Estimates for ideal, clean interfaces

{"compound": "PtIn2 (111) [Fm-3m] grown on neodymium hexaboride (111) [Pm-3m]", "method": "ML-estimated r2SCAN+rVV10", "work of separation [J/m²]": 1.14}
{"compound": "antimony (0001)/MgB-ended magnesium diboride (10−14) (aluminium diboride type)", "method": "ML-estimated r2SCAN+rVV10", "remark": "this method has passed no lab check, and failed one on pairs that react", "work of separation [J/m²]": 0.91}
{"compound": "P4/mmm TiAl(001) on Pnma CaZrO3(001)", "method": "ML-estimated r2SCAN+rVV10", "remark": "this method failed a lab check: work of separation", "work of separation [J/m²]": 2.25}
{"compound": "YGe3 (010) [Cmcm] grown on zirconium dichloride (0001) [R3m]", "method": "ML-estimated r2SCAN+rVV10", "remark": "this method failed a lab check: work of separation", "work of separation [J/m²]": 0.63}
{"compound": "NdZn (110) [Pm-3m] grown on ruthenium (0001) [P6_3/mmc]", "method": "ML-estimated r2SCAN+rVV10", "work of separation [J/m²]": 3.53}
{"compound": "tantalum carbide (100) [Fm-3m] grown on dicobalt boride (101) [I4/mcm]", "method": "ML-estimated r2SCAN+rVV10", "work of separation [J/m²]": 3.69}
{"compound": "R-3m B6P(01-12) on P63/mmc LiO(0001)", "method": "ML-estimated r2SCAN+rVV10", "work of separation [J/m²]": 1.38}
{"compound": "palladium monosilicide (011) [Pnma] grown on magnesium silicide (111) [Fm-3m]", "method": "ML-estimated r2SCAN+rVV10", "remark": "this method failed a lab check: work of separation", "work of separation [J/m²]": 1.5}
{"compound": "I41/a CaZnF4(112) on P-62m CaAgAs(10-10)", "method": "ML-estimated r2SCAN+rVV10", "work of separation [J/m²]": 1.06}
{"compound": "trinickel silicide (110) [Pm-3m] grown on magnesium (10-10) [P6_3/mmc]", "method": "ML-estimated r2SCAN+rVV10", "work of separation [J/m²]": 3.22}
{"compound": "Co2FeAl (111) [Fm-3m] grown on titanium diselenide (0001) [P-3m1]", "method": "ML-estimated r2SCAN+rVV10", "work of separation [J/m²]": 1.61}
{"compound": "titanium diantimonide (110) [I4/mcm] grown on lanthanum (111) [Fm-3m]", "method": "ML-estimated r2SCAN+rVV10", "work of separation [J/m²]": 2.34}
{"compound": "Fm-3m BaS(100) on P63/mmc LiO(0001)", "method": "ML-estimated r2SCAN+rVV10", "work of separation [J/m²]": 0.71}
{"compound": "P42/mnm RuO2(110) on Fm-3m LiF(100)", "method": "ML-estimated r2SCAN+rVV10", "remark": "this method failed a lab check: work of separation", "work of separation [J/m²]": 0.66}
{"compound": "magnesium diboride (10-11) [P6/mmm] grown on RbLaSe2 (10-14) [R-3m]", "method": "ML-estimated r2SCAN+rVV10", "remark": "this method failed a lab check: work of separation", "work of separation [J/m²]": 0.88}
{"compound": "scandium antimonide (100) [Fm-3m] grown on cobalt digermanide (111) [Cmce]", "method": "ML-estimated r2SCAN+rVV10", "work of separation [J/m²]": 1.24}
{"compound": "BaMg2Sb2 (0001) [P-3m1] grown on tantalum pentoxide (100) [C2/c]", "method": "ML-estimated r2SCAN+rVV10", "work of separation [J/m²]": 0.77}
{"compound": "iridium (001)/dimolybdenum carbide (111) (ζ-Fe2N type)", "method": "ML-estimated r2SCAN+rVV10", "remark": "this method has passed no lab check, and failed one on pairs that react", "work of separation [J/m²]": 4.63}
{"compound": "P6422 TaSi2(0001) on Fm-3m Ir(100)", "method": "ML-estimated r2SCAN+rVV10", "work of separation [J/m²]": 5.75}
{"compound": "dimolybdenum boride (001) [I4/mcm] grown on LaCuO3 (01-12) [R-3c]", "method": "ML-estimated r2SCAN+rVV10", "work of separation [J/m²]": 6.87}
{"compound": "osmium (0001) [P6_3/mmc] grown on zinc oxide (11-20) [P6_3mc]", "method": "ML-estimated r2SCAN+rVV10", "remark": "this method failed a lab check: work of separation", "work of separation [J/m²]": 2.02}
{"compound": "R-3c LaAlO3(11-20) on Pnma ScAlO3(001)", "method": "ML-estimated r2SCAN+rVV10", "work of separation [J/m²]": 3.51}
{"compound": "Fm-3m Co2FeAl(111) on Fm-3m HfO2(110)", "method": "ML-estimated r2SCAN+rVV10", "remark": "this method failed a lab check: work of separation", "work of separation [J/m²]": 2.12}
{"compound": "Cmcm YGe3(021) on Fd-3m Ge(110)", "method": "ML-estimated r2SCAN+rVV10", "remark": "this method failed a lab check: work of separation", "work of separation [J/m²]": 1.73}